Machine-learning estimates, not calculations

At the estimated r2SCAN+rVV10 level, P42/mnm TaO2(101) on Pm-3m ZrIr3(111) shows a work of separation W_sep of 4 J/m2.

At the estimated r2SCAN+rVV10 level, AlGaN2 (010) [wurtzite (10-10)] with a RbDyO2 (0001) overlayer shows a work of separation W_sep of 0.5 J/m2.

At the estimated r2SCAN+rVV10 level, P63/mmc VP(10-10) on P63mc BeO(10-10) (remark: this method failed a lab check: work of separation) shows a work of separation W_sep of 0.4 J/m2.

According to estimated r2SCAN+rVV10, RuSi (100) with a PbTe (100) overlayer has a work of separation W_sep of 1.6 J/m2.

According to estimated r2SCAN+rVV10, Sm2O2S (01-11) with a HfGe2 (001) overlayer (remark: this method failed a lab check: work of separation) has a work of separation W_sep of 1.4 J/m2.

According to estimated r2SCAN+rVV10, Fm-3m Ni(111) on I4/mcm Hf2Si(211) has a work of separation W_sep of 4.4 J/m2.

According to estimated r2SCAN+rVV10, I4/mmm In(001) on Fd-3m LuIr2(100) has a work of separation W_sep of 2.7 J/m2.

According to estimated r2SCAN+rVV10, LiPb (10-11) with a Zr3Si (100) overlayer has a work of separation W_sep of 2.2 J/m2.

According to estimated r2SCAN+rVV10, I4/mcm Zr2Ni(101) on P-3m1 Sc2C(01-11) has a work of separation W_sep of 2.6 J/m2.

At the estimated r2SCAN+rVV10 level, In (101) with a NdMg2 (111) overlayer shows a work of separation W_sep of 1.9 J/m2.

According to estimated r2SCAN+rVV10, MoO3 (100) with a hexagonal NbN (10-10) overlayer (remark: this method failed a lab check: work of separation) has a work of separation W_sep of 0.4 J/m2.

At the estimated r2SCAN+rVV10 level, tetragonal MoO2 (100) with a ZrIr3 (111) overlayer shows a work of separation W_sep of 2.7 J/m2.

According to estimated r2SCAN+rVV10, YZn (100) with a TaC (100) overlayer has a work of separation W_sep of 2.7 J/m2.

At the estimated r2SCAN+rVV10 level, Rb2Se (110) with an AlTi4N3 (0001) overlayer (remark: this method failed a lab check: work of separation) shows a work of separation W_sep of 1 J/m2.

According to estimated r2SCAN+rVV10, Co2MnGe (100) with a Nb5Se4 (110) overlayer has a work of separation W_sep of 2.3 J/m2.

According to estimated r2SCAN+rVV10, HoS (100) with a LaRh2 (111) overlayer has a work of separation W_sep of 1.7 J/m2.

At the estimated r2SCAN+rVV10 level, Fm-3m PbS(111) on I-42m Ag2BaGeS4(110) shows a work of separation W_sep of 0.7 J/m2.

At the estimated r2SCAN+rVV10 level, SiO2 (101) (P41212) with a Ca3VN3 (010) overlayer shows a work of separation W_sep of 2.6 J/m2.

According to estimated r2SCAN+rVV10, CaMg2As2 (0001) with a Cu (100) overlayer (remark: this method failed a lab check: work of separation) has a work of separation W_sep of 1.4 J/m2.

According to estimated r2SCAN+rVV10, AlAs (110) with a Co2FeAl (110) overlayer (remark: this method failed a lab check: work of separation) has a work of separation W_sep of 2.3 J/m2.

At the estimated r2SCAN+rVV10 level, CdTe (110) with a Pd (100) overlayer (remark: this method failed a lab check: work of separation) shows a work of separation W_sep of 1.9 J/m2.

At the estimated r2SCAN+rVV10 level, Fm-3m YSe(100) on Cmcm VB(010) shows a work of separation W_sep of 1.9 J/m2.

According to estimated r2SCAN+rVV10, ruthenium diboride-type RuB2 (110) covered by AgMg (110) (remark: this method has passed no lab check, and failed one on pairs that react) has a work of separation W_sep of 2.7 J/m2.

According to estimated r2SCAN+rVV10, CaHCl (001) with a PrCd (110) overlayer (remark: this method failed a lab check: work of separation) has a work of separation W_sep of 0.4 J/m2.